ML-r2SCAN+U predicts that Rb$_{2}$MoF$_{6}$ in P$\bar{3}$m1 has an estimated bandgap of 1.94 eV.

ML-r2SCAN gives Ga dissolved in Co at 700 K a GB segregation free energy of -0.20 eV.

ML-HSE06 on a learned potential's paths gives $\mathrm{V_{Ag}}$ migration in benjaminite (Ag$_{3}$Bi$_{7}$S$_{12}$) (ion charge: 1, path: the easiest) a migration energy barrier of 0.79 eV.

ML-HSE06 on a learned potential's paths predicts that interstitial zinc diffusion in zinc silicon nitride in Pna2$_{1}$ (ion charge: 2, path: the easiest) has a migration energy barrier of 0.25 eV.

ML-HSE06 predicts that ordered Rb$_{0.5}$Li$_{0.5}$PS$_{3}$ in C2/m has a high-frequency dielectric constant of 3.89.

ML-r2SCAN+rVV10 predicts that the (10-1) surface of Bi3CaS6 in P-1 has a surface energy σ of 0.38 J m-2.

ML-r2SCAN gives the (0001) surface of Cs35MgGa5PdAu36 in P63/mmc a vacuum work function of 1.89 eV.

ML-HSE06 predicts that CaCu$_{6}$Si$_{2}$ in P4/mmm has an estimated bandgap of 0.00 eV.

ML-DD-RSH-CAM gives tellurium on the oxygen site in ordered CuGa$_{0.5}$Al$_{0.5}$O$_{2}$ in P$\bar{3}$m1 (remark: further charges may be stable) a charge-state transition level (0/1−) referenced to the VBM of 3.39 eV.

ML-r2SCAN predicts that Sc$_{8}$Ag$_{4}$Ga$_{3}$Sn in P4/mmm has an elastic shear modulus of 36.7 GPa.

ML-HSE06 predicts that BaMg$_{2}$(AsO$_{4}$)$_{2}$ in R$\bar{3}$ has a high-frequency dielectric constant of 2.91.

an ML model of a dielectric-dependent hybrid + spin-orbit coupling predicts that the junction between LaSc$_{0.25}$Al$_{0.75}$O$_{3}$ and PbTiO$_{3}$, strained to BaTiO$_{3}$ (001) (remark: this method failed a lab check) has a band offset CBM(PbTiO$_{3}$) − CBM(LaAl$_{0.75}$Sc$_{0.25}$O$_{3}$) of -2.46 eV.